Estimates from a network trained on simulations for possibly hypothetical materials (not first-principles results).

When BaSnInSb2 (I4/mmm, No. 139) is calculated with ML-r²SCAN+rVV10, the imaginary dielectric function ε_2 (interband only) at 1.25 eV is 20. We ran ML-r²SCAN on SrAl3Zn (P6_3/mmc, No. 194) and found that its imaginary dielectric function ε_2 (interband only) at 1.25 eV is 33. We ran ML-r²SCAN on LaAuGe2 (Cmcm, No. 63) and found that its imaginary dielectric function ε_2 (interband only) at 1.25 eV is 27. When Li3Ga2Ni2Rh2 (P-3m1) is calculated with ML-r²SCAN, the imaginary dielectric function ε_2 (interband only) at 1.25 eV is 29. We ran ML-r²SCAN on Zr6IrTe2 (P-62m, No. 189) and found that its imaginary dielectric function ε_2 (interband only) at 1.25 eV is 34. When PtIn5 (Cm) is calculated with ML-r²SCAN, the imaginary dielectric function ε_2 (interband only) at 1.25 eV is 55. When ThIr5Y (P4/mmm) is calculated with ML-r²SCAN, the imaginary dielectric function ε_2 (interband only) at 1.25 eV is 40. We ran ML-r²SCAN on La2RuAl (P6_3cm, No. 185) and found that its imaginary dielectric function ε_2 (interband only) at 1.25 eV is 28. When TiMoSn4 (I4/mcm, No. 140) is calculated with ML-r²SCAN, the imaginary dielectric function ε_2 (interband only) at 1.25 eV is 29. When CuAs2 (P-3m1, No. 164) is calculated with ML-r²SCAN+rVV10, the imaginary dielectric function ε_2 (interband only) at 1.25 eV is 31. When Os5Ir (Cmmm, No. 65) is calculated with ML-r²SCAN, the imaginary dielectric function ε_2 (interband only) at 1.25 eV is 26. We ran ML-r²SCAN on Zr7TiSi8 (C2/c) and found that its imaginary dielectric function ε_2 (interband only) at 1.25 eV is 30.